ML-HSE06 with spin–orbit coupling gives an InxGa1−xAs (x = 0.5625)/InxAl1−xAs (x = 0.1875) heterostructure on a (110) InAs substrate a predicted second layer's gap of 1.14 eV.